Machine-learning estimates, not calculations

ML-estimated HSE06 hybrid DFT gives a N atom occupying an O lattice site paired with a P atom occupying a Hf lattice site in hafnon (hafnium silicate) a binding energy of the complex (energy released on pairing) for N_O^{-} + P_Hf^{-} ⇌ (N_O-P_Hf)^{2-} of 0.57 eV.
estimated HSE06 hybrid DFT predicts that a S atom occupying an O lattice site paired with a H interstitial in rutile germanium dioxide (P4_2/mnm) (remark: shallow levels aren't counted) has a transition level ε(5+/3+) measured from the VBM of 0.25 eV.